Estimates, from a fitted model

Columns: ML-estimated thermal conductivity [W/(m K)]; ML-estimated polycrystalline shear modulus [GPa]; ML-estimated elastic modulus E [GPa]; ML-estimated formation energy [eV/atom]; ML-estimated highest phonon frequency [cm⁻¹]
MnCuSe2: 6.8 14.8 39 -0.49 235
Y2SeO6: 4.05 59 160 -2.70 834
Sn3P4Pt: 5.2 43.7 110 -0.30 352
Cd0.56Sr0.44F2: 1.93 28.9 76 -3.19 363
Ag0.8O0.2P2: 1.74 33.4 90 -0.19 670
KPtI4Br: 0.487 5.6 15 -0.66 220
RbNb3Cl16: 0.83 6.8 18 -1.49 421
Zr1.12Ir0.294Ni0.686Sb0.9: 6.9 68 180 -0.85 256
Lu6OsSb2: 3.66 38.7 100 -0.72 180
KAlSeO: 1.78 18.0 46 -2.11 836
RbYMo2O8: 2.61 22.2 58 -2.52 940
Nd3Sc2V3O15: 3.02 48.6 130 -3.28 903
CuO8Rb6Ru2: 1.40 16.2 43 -1.46 735
Ca2.88Fe0.09Mn0.0225Co0.0075Al2Si3O12: 6.8 107 260 -3.40 991
FeAl1.96Cr0.04O4: 6.9 85 220 -2.92 789
MgAs2S6: 2.65 12.6 32 -0.44 461
S1.12Ir0.98Sb0.675Bi0.225: 7.0 80 200 -0.54 374
BaFPbBiO3: 1.00 19.8 51 -2.08 613
Zn0.6Mn0.4Mg2Sb2: 2.01 23.8 61 -0.37 274
NdNi4Ge2: 9.6 54 150 -0.56 283
Gd1.2Y0.8Te3: 0.92 24.9 61 -1.60 178
PbMnO3: 2.26 54 130 -1.62 615
CuCr1.27Ti0.73Se4: 1.10 31.3 80 -0.80 304
ErRhSb: 9.7 49.2 130 -1.02 202